Predictions of a model fitted to DFT for possibly hypothetical materials

According to ML-r²SCAN with hybrid band edges, the gallium nitride–Si₀.₉P₀.₁O₂.₀₅ interface (remark: a learned potential made the glass; this method failed a lab check) has an electron injection barrier of 4.03 eV. At the ML-DFT (r2SCAN) level, VPdIrTa in F4̄3m, no. 216 shows a shear modulus of 69 GPa. At the ML-r²SCAN with HSE06 band edges level, ZrAg deposited on indium arsenide (110) (remark: this method failed a lab check) shows a barrier height ΦBn of -0.49 eV. At the ML-hybrid DFT (HSE06) level, Zn2Sb3O7 in P-1 shows an estimated E_gap of 3.13 eV. At the ML-r²SCAN+rVV10 level, Mg8Sc2BiO8 in P-3m1 shows an E_f of -2.69 eV atom⁻¹. According to ML-r²SCAN+rVV10 with HSE06 band edges, F-43m InP(110) on I4/mmm BaO2(001) has a VBO (InP − BaO₂) of 1.10 eV. According to ML-r²SCAN+rVV10, amorphous Co61B39 oxynitride with 40% N (remark: a learned potential made the glass) has a Young modulus of 94 GPa. At the ML-HSE06+D3 level, As₂SeS₂ in Immm, no. 71 shows an estimated E_gap of 0.57 eV. According to ML-hybrid DFT (HSE06), SrBePH in P3m1, no. 156 has an estimated E_gap of 2.31 eV. At the ML-r²SCAN with HSE06's shift level, amorphous In8Nb92 (remark: a learned potential made the glass; this method failed a lab check) shows an estimated Tauc-plot optical bandgap of 2.73 eV. According to ML-r²SCAN+rVV10, monolayer ZrNCl on ZrTe2 has an unrelaxed work of separation W_sep of 0.21 J/m². According to ML-DFT (r2SCAN), Ir₂ZnAl in I4/mmm, no. 139 has a plasma frequency ωp of 7.10 eV. According to ML-r²SCAN+rVV10, Ca₂UFeO₈ in P2₁/c, no. 14 has a shear modulus of 51 GPa. According to ML-r²SCAN+rVV10, erbium oxyselenide (011̄1) grown on CaZnF₄(001) (remark: this method failed a lab check) has a work per unit area to separate the interface into two free surfaces of 1.22 J/m². According to ML-DFT (r2SCAN), LiCaAl₅BiP₅ in P2₁, no. 4 has a bulk modulus of 65 GPa. At the ML-r²SCAN with hybrid band edges level, the 4H-SiC–B₀.₇Sc₀.₃O₀.₉₁N₀.₃₉ interface (remark: a learned potential made the glass; this method failed a lab check) shows an electron injection barrier of 1.90 eV. At the ML-hybrid DFT (HSE06) level, Ag₃Au₃Nb₁₀As₁₂ in R3m, no. 160 shows an estimated E_gap of 0.00 eV. At the ML-DFT (PBEsol) level, the TiRe(210) surface in Fd3̄m, no. 227 shows a surface formation energy of 3.06 J/m². According to ML-DFT (r2SCAN), Ca₃Mg₃Cu₂Ni₄As₆ in P4̄m2, no. 115 has a plasma frequency ωp of 3.49 eV. According to ML-r²SCAN+rVV10 with HSE06 band edges, a thorium tetrachloride (001)/CZTS(100) stack has a VBO (ThCl₄ − Cu₂ZnSnS₄) of -1.83 eV. At the ML-DFT (r2SCAN) level, hafnium oxide covered by crystalline Mo₃Co (remark: a learned potential made the glass; this method failed a lab check) shows an eWF of 4.06 eV. According to ML-r²SCAN+rVV10, the tantalum(110)/hafnium diselenide monolayer contact has an unrelaxed work of separation W_sep of 1.86 J/m². According to ML-r²SCAN+rVV10, ScUAlSbH6N12 in P-1 has a CBM effective mass of 13.5 mₑ. According to ML-RPBE, the InCr₃Te₃(123̄1) surface in P6₃/m, no. 176 has a RPBE adsorption energy of H of 0.31 eV. At the ML-DFT (r2SCAN) level, CuZnScS₃ in R3m, no. 160 shows a shear modulus of 35.2 GPa. According to ML-r²SCAN with HSE06 band edges, CaAg deposited on aluminum nitride (0001) (remark: this method failed a lab check) has a barrier height ΦBn of 2.25 eV. According to ML-r²SCAN with HSE06 band edges, nickel deposited on silicon(110) (remark: this method failed a lab check) has a barrier height ΦBn of 0.54 eV. According to ML-DFT (r2SCAN), the (201) surface of YPd2V in Pbam has a surface formation energy of 1.48 J/m². According to ML-DFT (r2SCAN), a dilute solid solution of palladium in fcc magnesium has an E_sol relative to the pure solute element of -1.32 eV. At the ML-r²SCAN with HSE06 band edges level, an Al-site vacancy in MgAl₂Se₄ in I4̄, no. 82 (growth conditions most conducive to defect formation) (remark: further charges may be stable) shows a formation energy ΔEf with the Fermi level at the center of the bandgap of 2.22 eV. According to ML-DFT (r2SCAN), calcium thiogallate in Pbcn, no. 60 has a CBM effective mass of 0.55 mₑ. At the ML-r²SCAN+rVV10 level, RbSbOCl₄ in P2₁, no. 4 shows an E_f of -1.50 eV atom⁻¹.